About these data: all values are estimated by a machine-learned model of the named method and are neither calculated nor measured. Some random noise has been added.

The predicted binding energy (positive if they attract) (between neutral defects) for interstitial Cr next to interstitial Hf in CuAu-I ordered InGaAs2 (P-4m2, an ordered alloy), using estimated DFT-HSE06, is 1.83 eV.
The estimated DFT-HSE06 value of the binding energy (positive if they attract) (between neutral defects) for a pair made of phosphorus on the arsenic site and the zinc interstitial in cubic gallium arsenide is about 0.62 eV.
The estimated DFT-HSE06 value of the binding energy (positive if they attract) (between neutral defects) for the complex formed by a F interstitial and a W interstitial in CuAu-I ordered InGaAs$_{2}$ (P$\bar{4}$m2, tetragonal, ordered alloy phase) is 1.1 eV.
The estimated DFT-HSE06 association energy (neutral defects, isolated defects minus complex) for a complex of a copper atom occupying a molybdenum lattice site and the tungsten interstitial in 2H-molybdenum disulfide (P6_3/mmc) is about 5.73 eV.
With exchange and correlation described by estimated DFT-HSE06, the binding energy (positive if they attract) (between neutral defects) for Si on Ti's site next to interstitial Ta in rutile TiO2 (P42/mnm) is 1.55 eV.
The estimated DFT-HSE06 binding energy (positive if they attract) (between neutral defects) for a complex of an interstitial Pd atom and Zr-site Pd in baddeleyite (ZrO$_2$) is 4.72 eV.
Estimated DFT-HSE06 pair binding energy (positive if bound) for neutral pair from neutral constituents for a Zr–Y defect pair (Zrᵢ–Y_Sn) in α-stannous oxide: about 0.4 eV.
